Learned estimates of DFT results for materials that may not exist.

## Na<sub>2</sub>GeICl<sub>3</sub> in Imm2, no. 44
ML-r²SCAN+rVV10 results
electron effective mass: 0.3 m_e